Surrogate-model predictions for known or invented materials (not simulated directly):

ML-HSE06 run on Lu2PdO4 (lutetium palladium oxide) [Cmce, #64], (100) face, from the bulk band edges finished: ionization potential = 6.49 eV
ML-r²SCAN run on ZnAl4O7 (zinc aluminum oxide) [Pmn2_1, #31], (101) face, from the bulk band edges finished: ionization potential = 7.84 eV
ML-HSE06 run on BiAsO4 [I41/a], (001) surface, from the bulk band edges finished: ionization potential = 8.34 eV
ML-r²SCAN run on Rb2PdO3 [C2/m], (131) surface, from the bulk band edges finished: ionization potential = 3.81 eV
ML-r²SCAN run on K3InV2O8 [P-3m1], (10-10) surface, from the bulk band edges finished: ionization potential = 6.24 eV
ML-HSE06 run on Hf6Mn3Zn3Co2O20(11-20) surface [R3c, #161], from the bulk band edges finished: ionization potential = 5.65 eV
ML-HSE06 run on BaV2F8 [C2/m], (20-1) surface, from the bulk band edges finished: ionization potential = 7.65 eV
ML-r²SCAN run on CsNa2BN2 [I4/mmm], (100) surface, from the bulk band edges finished: ionization potential = 2.20 eV
ML-r2SCAN+rVV10 run on Ge2WSe6 [P21], (10-3) surface, from the bulk band edges finished: ionization potential = 5.58 eV
ML-HSE06 run on GaZrO4 (gallium zirconium oxide) [P1, #1], (001) face, from the bulk band edges finished: ionization potential = 8.19 eV
ML-r²SCAN run on Cd2ZnTeO6(10-10) surface [R3, #146], from the bulk band edges finished: ionization potential = 6.89 eV
ML-HSE06 run on NaPO3NH3 [P21/c], (001) surface, from the bulk band edges finished: ionization potential = 7.37 eV
ML-r2SCAN+rVV10 run on SiS2 [Ibam], (010) surface, from the bulk band edges finished: ionization potential = 6.44 eV
ML-r2SCAN+U run on Sc2NiMoO6 [P21/c], (010) surface, from the bulk band edges finished: ionization potential = 5.26 eV
ML-r²SCAN run on CuGa2O4 (copper gallium oxide) [Imma, #74], (001) face, from the bulk band edges finished: ionization potential = 7.72 eV
ML-HSE06 run on DyGaO3 [Cmcm], (110) surface, from the bulk band edges (remark: 4f levels left out) finished: ionization potential = 7.06 eV
ML-HSE06 run on GaTaO4 (gallium tantalum oxide) [C222_1, #20], (011) face, from the bulk band edges finished: ionization potential = 9.24 eV
ML-r2SCAN+rVV10 run on Zr7O11N2(001) surface [P1, #1], from the bulk band edges finished: ionization potential = 6.95 eV
ML-r²SCAN run on RbK2TbV2O8(01-11) surface [P-3m1, #164], from the bulk band edges (remark: 4f levels left out) finished: ionization potential = 5.73 eV
ML-HSE06 run on MgAl4O7 [C2/c], (100) surface, from the bulk band edges finished: ionization potential = 8.61 eV
ML-r2SCAN+rVV10 run on AgNb2PS10(010) surface [C2/c, #15], from the bulk band edges finished: ionization potential = 5.54 eV
ML-r2SCAN+U run on NiGaF6 (nickel gallium fluoride) [R-3, #148], (10-10) face, from the bulk band edges finished: ionization potential = 10.30 eV
ML-r²SCAN run on Li4SO5(001) surface [C2/c, #15], from the bulk band edges finished: ionization potential = 5.76 eV
ML-r²SCAN run on Al8O7Cl8 [P21/m], (20-1) surface, from the bulk band edges finished: ionization potential = 6.30 eV